Machine-learning estimates, not calculations

## R-3m Al4C3(0001) on R-3m Bi2Se3(0001)
ML-predicted r²SCAN+rVV10 results
ideal work of separation: 0.41 J/m^2

## Zr5Te4(100) (I4/m)/Co2MnGa(110) (Fm-3m) stack
ML-predicted r²SCAN+rVV10 results
ideal work of separation: 1.72 J/m^2

## I4/mcm TiSb2(101) on P42/mnm MgF2(110)
ML-predicted r²SCAN+rVV10 results
remark: this method failed a lab check: work of separation
ideal work of separation: 0.51 J/m^2

## Ga2O3(100) (C2/m)/TlBr(110) (Pm-3m) stack
ML-predicted r²SCAN+rVV10 results
ideal work of separation: 0.56 J/m^2

## Ti2AlN(10-10) (P6_3/mmc)/ZrTe(11-20) (P-6m2) stack
ML-predicted r²SCAN+rVV10 results
ideal work of separation: 1.3 J/m^2

## P63/mmc Tm(10-10) on Pm-3m PrHg(110)
ML-predicted r²SCAN+rVV10 results
ideal work of separation: 1.98 J/m^2

## MoTe2(001) (P2_1/m)/LaSeF(10-12) (P6_3/mmc) stack
ML-predicted r²SCAN+rVV10 results
remark: this method failed a lab check: work of separation
ideal work of separation: 0.44 J/m^2

## Pm-3m TiRu(100) on Pm-3m LuPd(111)
ML-predicted r²SCAN+rVV10 results
ideal work of separation: 3.62 J/m^2